Estimated by a model fitted to DFT

ML-estimated r2SCAN+rVV10 run on Fd-3m ZrW2(100) on Fm-3m PbS(110) (remark: this method failed a lab check: work of separation) finished: work of separation W_sep = 2.58 J/m^2
ML-estimated r2SCAN+rVV10 run on orthorhombic ruthenium diboride (001)/antifluorite lithium oxide (111) (remark: this method failed a lab check: work of separation) finished: work of separation W_sep = 1.52 J/m^2
ML-estimated r2SCAN+rVV10 run on hexagonal zirconium diboride (10-11)/cubic yttrium dihydride (111) finished: work of separation W_sep = 2.03 J/m^2
ML-estimated r2SCAN+rVV10 run on C2/c Cu6Sn5(110) on Fm-3m Th(100) finished: work of separation W_sep = 2.73 J/m^2
ML-estimated r2SCAN+rVV10 run on Fm-3m Co2MnSi(111) on Pnma Ru2Si(001) finished: work of separation W_sep = 4.4 J/m^2
ML-estimated r2SCAN+rVV10 run on tetragonal Pd₄Se(100)/cubic NiMnSb(110) finished: work of separation W_sep = 3.21 J/m^2
ML-estimated r2SCAN+rVV10 run on cubic iridium(100)/cubic lutetium monosulfide (100) finished: work of separation W_sep = 4 J/m^2
ML-estimated r2SCAN+rVV10 run on orthorhombic lanthanum scandate (100)/tetragonal AlInP₂(112) [zincblende (110)] finished: work of separation W_sep = 1.66 J/m^2